A fitted model's guesses.

Formula	Symmetry	System	Functional	Remark	Result
amorphous SiO₂/HfO₂ interface with 3.6×10¹⁴ cations per cm² (50% Ta, 50% Y) added as an oxide layer	-	-	ML-r²SCAN	a learned potential made the glass; this method failed a lab check; the HfO2 is largely crystalline	ΔV_T -0.194 V
HfSTe (100)	Aem2	-	ML-RPBE	-	work function φ 4.89 eV
InAs/InₓAl₁₋ₓSb (x = 0.3125), coherently strained to (110)-oriented InAs	-	-	ML-HSE06 + SOC	this method failed a lab check	valence band step from In₀.₃₁₂₅Al₀.₆₈₇₅Sb to InAs -0.52 eV
As₃BGa₃LaO₁₂	R32	at a temperature of 300 K	ML-r2SCAN+U	-	isotopically pure κ_ph 1.97 W/(m K)
As₃Ca₂PSi₂	C2	-	ML-r²SCAN	-	static dielectric constant ε_0 17.6
KTaₓNb₁₋ₓO₃ (x = 0.25)/SrGeO₃, coherently strained to (001)-oriented SrTiO₃	-	-	an ML model of a dielectric-dependent hybrid + SOC	this method failed a lab check	valence band step from SrGeO₃ to KTa₀.₂₅Nb₀.₇₅O₃ -0.27 eV
Na3YbF7	Cm	-	ML-HSE	-	predicted band gap 2.24 eV
orthorhombic RbO(001)/cubic GeS(110) junction	-	-	ML-r2SCAN+rVV10 with HSE06 band edges	-	valence band step from GeS to RbO -0.23 eV
BiF₃IRb	C2/m	-	ML-r²SCAN	-	hole eff. mass 2.18 m_0
BaSr2SnO5	Immm	-	ML-r²SCAN	-	lattice contribution to the thermal conductivity at room temperature (directional average, single isotope per element, r2SCAN + BTE) 2.76 W/(m K)
Gd₆Mo₂Nb₂O₁₈Zn (001)	P4	-	ML-r2SCAN+U+rVV10	-	E_vac − E_VBM 3.96 eV
Si solute in Ni at 600 K	-	-	ML-r²SCAN	-	Gibbs free energy of grain boundary segregation -0.40 eV
Ti6InAl2	C2/c	(111) surface	ML-r2SCAN+rVV10	-	specific surface energy 2.08 J/m2
KₓNa₁₋ₓNbO₃ (x = 0.5)/BaSnO₃, coherently strained to (001)-oriented Sr₀.₅Pb₀.₅SnO₃	-	-	an ML model of a dielectric-dependent hybrid + SOC	this method failed a lab check	conduction band step from K₀.₅Na₀.₅NbO₃ to BaSnO₃ -0.09 eV
SnO₂-In₂O₃-SiO₂-Ga₂O₃ glass (molar ratio 66.7:11.7:16.4:5.3)	-	-	ML-r2SCAN+rVV10	a learned potential made the glass	mass per unit volume 5.98 g cm⁻³
P63/mmc WS2(0001) on Fdd2 PtF4(110)	-	-	ML-r2SCAN+rVV10	this method failed a lab check	ideal work of separation (W_sep) 0.42 J/m2